Estimated by a model fitted to DFT

diamond cubic Si (space group Fd-3m), interstitial Cr next to interstitial H by surrogate HSE06 hybrid DFT (remark: shallow levels aren't counted) -> transition level ε(+/0) measured from the VBM 0.24 eV
baddeleyite-type HfO₂, Y–Na defect pair (Y_Hf–Naᵢ) by surrogate HSE06 hybrid DFT (remark: shallow levels aren't counted) -> transition level ε(0/−) measured from the VBM 5.65 eV
monoclinic ZrO₂ (space group #14), Cl–Li defect pair (Clᵢ–Liᵢ) by estimated HSE06 hybrid DFT (remark: shallow levels aren't counted) -> transition level ε(3+/2+) measured from the VBM 0.33 eV
zinc-blende InP, W–Zr defect pair (WIn–ZrIn) by ML-predicted HSE06 hybrid DFT (remark: shallow levels aren't counted) -> transition level ε(4+/3+) measured from the VBM 0.04 eV
β-Ga2O3 (space group C2/m), Li on Ga's site next to Lu on Ga's site by ML-estimated HSE06 hybrid DFT (remark: shallow levels aren't counted) -> transition level ε(+/0) measured from the VBM 0.98 eV
alpha-Al₂O₃ (space group #167), Fe–Si defect pair (FeAl–SiAl) by ML-predicted HSE06 hybrid DFT (remark: shallow levels aren't counted) -> transition level ε(0/−) measured from the VBM 6.98 eV
4H-SiC (space group P63mc), Nb on Si's site next to Ti on C's site by estimated HSE06 hybrid DFT (remark: shallow levels aren't counted) -> transition level ε(3+/2+) measured from the VBM 0.03 eV
wurtzite GaN (space group P63mc), Li on Ga's site next to Y on Ga's site by ML-estimated HSE06 hybrid DFT (remark: shallow levels aren't counted) -> transition level ε(+/0) measured from the VBM 0.11 eV
Si2N2O (space group Cmc21), K on Si's site next to interstitial Co by estimated HSE06 hybrid DFT (remark: shallow levels aren't counted) -> transition level ε(+/0) measured from the VBM 1.41 eV
CuAu-type In₀.₅Ga₀.₅As, Hf–Cl defect pair (Hf_In–Clᵢ), an ordered alloy by ML-HSE06 hybrid DFT (remark: shallow levels aren't counted) -> transition level ε(2+/0) measured from the VBM 0.17 eV
GaSb-I, B–Cl defect pair (BGa–ClSb) by ML-estimated HSE06 hybrid DFT (remark: shallow levels aren't counted) -> transition level ε(2+/+) measured from the VBM 0.28 eV